Estimates, from a fitted model

# ML-estimated E_g [eV]; ML-estimated bulk modulus [GPa]; ML-estimated thermal conductivity [W m⁻¹ K⁻¹]; ML-estimated hardness [gigapascals]
Cu2NdEu2Se5: 1.39 56 1.3 2.20
Mo0.94Ta0.06S2: 1.82 55 52 5.6
AlTe$_3$: 1.04 20 1.4 0.92
NaGdSe$_2$: 3.02 40 2.2 1.57
TlBi$_2$Se$_4$I: 0.84 31 0.44 0.80
Rb2LiYCl6: 7.24 22 0.9 0.79
SmCrOSe2: 0.74 100 1.9 4.82
Mn(CrTe$_2$)$_2$: 0.41 42 1.6 2.23
Y$_3$AlS$_6$: 3.09 75 1.9 4.20
NaAl$_3$P$_2$S$_8$O$_2$: 3.97 26 1.6 3.03
TlO66: 2.87 6.5 2.1 0.97
Nb$_{1.3}$As$_{0.7}$PbO$_6$: 3.43 90 1.3 4.54
CuAgPS$_3$: 2.34 57 0.58 2.32
K1.9Sm0.1PdC2: 2.53 34 2.7 2.52
MoW$_2$O$_6$: 0.84 250 13 13.3
KSiAsS$_5$: 2.65 18 1.3 1.25
Ti0.4Sn0.6S2 [P63mc]: 1.15 39 2.3 1.82
AlV$_3$O$_9$ [C2/c]: 2.56 44 3.7 6.8
Y$_4$Fe$_2$Si$_4$S$_4$O$_{13}$: 2.45 120 3.2 7.4
Ba$_{3.4}$Pb$_{0.6}$Sb$_3$S$_8$Cl: 1.81 33 0.53 1.08
Cs$_3$B$_6$Se$_{10}$Cl: 2.68 18 1.0 2.07
Na$_2$SiSe$_3$: 2.84 23 0.9 1.22
La$_2$O$_{2.9}$Se$_{0.1}$: 4.90 110 2.9 5.7
Pr$_3$MoO$_6$Cl$_3$ [P6$_3$/m]: 3.04 90 1.5 4.14
InGa2Sb3: 0.47 54 7.2 3.50
P$_{0.9}$As$_{0.1}$: 0.39 27 9 4.29
YbMn$_2$Bi$_2$: 0.18 39 2.9 1.78
Li$_2$Nb$_4$S$_4$O$_{19}$: 3.49 39 2.2 4.46
BaMgSiSe$_4$ [Fdd2]: 3.27 32 0.9 2.33
RbAl$_2$Cl$_7$: 7.15 10 0.8 0.82
B$_{1.2}$In$_{0.8}$O$_3$: 4.79 150 12 8.2
Ba3Ag2Sn2Se8: 1.62 39 0.50 1.73